Surrogate-model predictions

hexagonal Sr (10-10)/tetragonal Ca3BN3 (110) / estimated r²SCAN+rVV10 (remark: this method failed a lab check: work of separation) / ideal work of separation (W_sep): 0.76 J m-2
Na(110) on MoO2(−101) (tugarinovite structure) / estimated r²SCAN+rVV10 (remark: this method has passed no lab check, and failed one on pairs that react) / separation work: 1.38 J m-2
body-centered tetragonal Pa (101)/cubic SrO (100) / estimated r²SCAN+rVV10 (remark: this method failed a lab check: work of separation) / ideal work of separation (W_sep): 1.96 J m-2
Cmc21 Ag2GeS3(100) on F-43m BeSe(111)A / estimated r²SCAN+rVV10 / ideal work of separation (W_sep): 0.41 J m-2
FeSi-type PdGa (100)/orthorhombic Na3AgO2 (001) / estimated r²SCAN+rVV10 (remark: this method failed a lab check: work of separation) / ideal work of separation (W_sep): 0.9 J m-2
hexagonal NdGa2 (10-12)/hexagonal TaB2 (10-11) / estimated r²SCAN+rVV10 / ideal work of separation (W_sep): 2.32 J m-2
P4/nmm ZrSiSe(001) on P21/m Nb2Se3(10-1) / estimated r²SCAN+rVV10 / ideal work of separation (W_sep): 0.3 J m-2
hexagonal Tm (0001)/rutile-type IrO2 (110) / estimated r²SCAN+rVV10 / ideal work of separation (W_sep): 6.28 J m-2
P4/mmm Ba2Nb5O9(001) on Pm-3m ScAl3(111) / estimated r²SCAN+rVV10 / ideal work of separation (W_sep): 1.43 J m-2
cubic SrTl (100)/cubic LuPd (110) / estimated r²SCAN+rVV10 / ideal work of separation (W_sep): 1.79 J m-2
tetragonal InGaAs2 (001) [zincblende (100)]/P-AuBr (001) / estimated r²SCAN+rVV10 / ideal work of separation (W_sep): 0.34 J m-2
vacancy-ordered double perovskite Cs2ZrCl6 (100)/rhombohedral Sr3P2O8 (01-12) / estimated r²SCAN+rVV10 / ideal work of separation (W_sep): 0.25 J m-2
cubic HfC (100)/Pu2C3-type Y2C3 (100) / estimated r²SCAN+rVV10 / ideal work of separation (W_sep): 1.67 J m-2
orthorhombic V2B3 (010)/cubic HfO2 (111) / estimated r²SCAN+rVV10 (remark: this method failed a lab check: work of separation) / ideal work of separation (W_sep): 2.31 J m-2
TiN (001)/LiYF4 (101) (scheelite type) / estimated r²SCAN+rVV10 (remark: this method failed a lab check: a work of adhesion's change between two substrates) / separation work: 0.58 J m-2
tetragonal Nb3Si (100)/rhombohedral PdCoO2 (01-15) / estimated r²SCAN+rVV10 / ideal work of separation (W_sep): 4.23 J m-2